Estimates for ideal, clean interfaces

Within surrogate r2SCAN+rVV10, a film of Pnma MoGe₂(101) on I4/m Nb₅Se₄(110) is found to have a work of interfacial separation of 1.82 J m-2.

Within surrogate r2SCAN+rVV10, a film of R3̄ ZnSnF₆(011̄2) on R3̄c Ga₂O₃(011̄2) is found to have a work of interfacial separation of 1.03 J m-2.

Within surrogate r2SCAN+rVV10, a film of Fm3̄m Co₂MnAl(110) on Pm3̄m ScPt(110) is found to have a work of interfacial separation of 3.28 J m-2.

P63/mmc Be(10-11) on R-3c Ga2O3(01-12) was studied in surrogate r2SCAN+rVV10 (remark: this method failed a lab check: work of separation), where its work of interfacial separation equals 2.45 J m-2.

Cmcm AgCuS(010) on F-43m Li2AgSb(110) was studied in surrogate r2SCAN+rVV10, where its work of interfacial separation equals 1.08 J m-2.

a film of Pmmn TaNi₃(100) on P6₃/mmc Zr(0001) was studied in surrogate r2SCAN+rVV10, where its work of interfacial separation equals 4.42 J m-2.

Within surrogate r2SCAN+rVV10, a film of P6₃/mmc Nb₂GaC(0001) on P6₃/mcm Hf₅Al₃N(101̄0) is found to have a work of interfacial separation of 4.37 J m-2.

Within surrogate r2SCAN+rVV10, a film of P4/mmm NbIr(100) on I4̄ Zr₃Te(110) is found to have a work of interfacial separation of 5.81 J m-2.

Within surrogate r2SCAN+rVV10, Im-3m Nb(111) on P-62m TaN(10-10) is found to have a work of interfacial separation of 4.86 J m-2.

a film of Fm3̄m HoTe(100) on Cmcm YGe(001) was studied in surrogate r2SCAN+rVV10, where its work of interfacial separation equals 1.11 J m-2.

Within surrogate r2SCAN+rVV10, Cmcm NiB(111) on P6/mmm NdGa2(0001) is found to have a work of interfacial separation of 3.23 J m-2.

Within surrogate r2SCAN+rVV10, the Nb(110)/rock salt-structured NaF(001) interface (remark: this method failed a lab check: a work of adhesion's change between two substrates) is found to have a work of separation (WoS) of 0.45 J m-2.

Within surrogate r2SCAN+rVV10, Pm-3m TaIr3(100) on C2/m CoGe(100) is found to have a work of interfacial separation of 4.32 J m-2.

a film of R3̄m Pt₂Te₃(0001) on Fm3̄m PtIn₂(111) was studied in surrogate r2SCAN+rVV10, where its work of interfacial separation equals 0.68 J m-2.

Within surrogate r2SCAN+rVV10, a film of Pnma Ru₄Si₃(010) on Cmcm CrB(021) is found to have a work of interfacial separation of 4.99 J m-2.

a film of P6₃mc AlN(112̄0) on Pnma Ca₂Sn(001) was studied in surrogate r2SCAN+rVV10, where its work of interfacial separation equals 1.25 J m-2.